Calculated results with some random noise added

Formula	Symmetry	System	Theory	Remark	Result
theta-alumina	-	Mg-on-Al substitution adjacent to an interstitial H atom	approximate HSE06	-	pair binding energy for (Mg_Al–H_i)′′ from Mg_Al′ + H_i′ (positive = bound) -0.01 eV
monoclinic hafnium oxide	-	Si-on-Hf substitution adjacent to an interstitial N atom	approximate HSE06	N_i can rearrange into a lower defect	pair binding energy for (Si_Hf–N_i)′ from Si_Hf^× + N_i′ (positive = bound) 1.56 eV
4H-silicon carbide	-	Cl-on-C substitution adjacent to a Ga-on-Si substitution	approximate HSE06	-	pair binding energy for Fermi energy at the valence band edge (positive = bound) 2.37 eV
wurtzite gallium nitride	P63mc	Mg-on-Ga substitution adjacent to a Sc-on-Ga substitution	approximate HSE06	-	pair binding energy for Fermi energy at the conduction band edge (positive = bound) -0.01 eV
α-quartz SiO2	P3221	N on O's site next to interstitial Cu	approximate HSE06	-	pair binding energy for (N_O–Cu_i)^•• from N_O^× + Cu_i^•• (positive = bound) 0.59 eV
wurtzite zinc oxide	-	Ga-on-Zn substitution adjacent to a S-on-O substitution	approximate HSE06	-	pair binding energy for (Ga_Zn–S_O)^• from Ga_Zn^• + S_O^× (positive = bound) -0.04 eV
monoclinic zirconia	P21/c	Hf-on-Zr substitution adjacent to a Zr vacancy defect	approximate HSE06	Hf_Zr–v_Zr can rearrange into a lower defect; v_Zr can rearrange into a lower defect	pair binding energy for (Hf_Zr–v_Zr)′′′′ from Hf_Zr^× + v_Zr′′′′ (positive = bound) 0.05 eV
C	Fd-3m	As on C's site next to Si on C's site	approximate HSE06	-	pair binding energy for Fermi energy at the valence band edge (positive = bound) -1.8 eV
ordered Hf0.5Zr0.5O2	Pc	C-on-O substitution adjacent to an Y-on-Hf substitution, an ordered alloy	approximate HSE06	the host may rearrange around C_O–Y_Hf(+3); the host may rearrange around C_O(+4)	pair binding energy for (C_O–Y_Hf)^••• from C_O^•••• + Y_Hf′ (positive = bound) 0.84 eV
2H-molybdenum disulfide	-	P-on-S substitution adjacent to a S vacancy defect	approximate HSE06	-	pair binding energy for Fermi energy at mid-gap (positive = bound) 0.2 eV